Machine-learning estimates, not calculations

Calculations on tetragonal Ti5Te4(110) on a cubic LaSn3(110) substrate with ML-r²SCAN+rVV10 yield an ideal work of separation of 0.77 J/m2. Calculations on cubic Cu3Au(100) on a cubic Ca(100) substrate with ML-r²SCAN+rVV10 yield an ideal work of separation of 2.2 J/m2. With ML-r²SCAN+rVV10, we obtain for tetragonal Nb5Si3(100) on a fcc Pt(100) substrate an ideal work of separation of 5.67 J/m2. With ML-r²SCAN+rVV10, we obtain for cubic HoTl(100) on a fcc Pt(100) substrate an ideal work of separation of 5.33 J/m2. Calculations on hexagonal LiPd(10-10) on a cubic SrMg(100) substrate with ML-r²SCAN+rVV10 yield an ideal work of separation of 2.76 J/m2. Calculations on trigonal BaMg2As2(0001) on a cubic CdTe(111)B substrate with ML-r²SCAN+rVV10 yield an ideal work of separation of 0.83 J/m2. With ML-r²SCAN+rVV10, we obtain for P4/nmm Ba2OTe(001) on Pnma Sn2S3(001) an ideal work of separation of 0.35 J/m2. Calculations on trigonal ZrTe2(0001) on a monoclinic ZnWO4(110) substrate with ML-r²SCAN+rVV10 (remark: this method failed a lab check: work of separation) yield an ideal work of separation of 0.33 J/m2. Calculations on hexagonal TaSi2(10-10) on a hexagonal Be(10-10) substrate with ML-r²SCAN+rVV10 yield an ideal work of separation of 2.95 J/m2. With ML-r²SCAN+rVV10, we obtain for hexagonal YB2(11-20) on a SnSe(111) [Cmcm] substrate (remark: this method failed a lab check: work of separation) an ideal work of separation of 2.08 J/m2. Calculations on TiSi(110) covered by Hf(0001) with ML-r²SCAN+rVV10 (remark: this method has passed no lab check, and failed one on pairs that react) yield an ideal work of separation of 3.22 J/m2. With ML-r²SCAN+rVV10, we obtain for cubic LaPd3(100) on a bcc Na(100) substrate an ideal work of separation of 1.75 J/m2.